# ML estimates for known or invented materials

Ta4RhPt3 (C2/m) / ML-DFT (PBEsol) / E_form -0.62 eV/atom